amorphous Co66Zr26P8 / ML-r2SCAN (remark: a learned potential made the glass) / mass density ρm: 7.88 g/cm³
amorphous Cu47P35Co18 / ML-r2SCAN (remark: a learned potential made the glass) / mass density ρm: 6.74 g/cm³
Zr65Ta15B20 amorphous alloy / ML-r2SCAN (remark: a learned potential made the glass) / mass density ρm: 7.72 g/cm³
amorphous Pt80Ti20 oxide / ML-r2SCAN+rVV10 (remark: a learned potential made the glass) / mass density ρm: 7.20 g/cm³
a-Ge30Se37S33 / ML-r2SCAN+rVV10 (remark: a learned potential made the glass) / mass density ρm: 3.41 g/cm³
a-(TiO2)0.769(HfO2)0.205(Al2O3)0.026 / ML-r2SCAN+rVV10 (remark: a learned potential made the glass) / mass density ρm: 5.14 g/cm³
a-Ge10Si9As20Se61 / ML-r2SCAN+rVV10 (remark: a learned potential made the glass) / mass density ρm: 4.00 g/cm³
a-Zn68Ta7N25 / ML-r2SCAN (remark: a learned potential made the glass) / mass density ρm: 6.82 g/cm³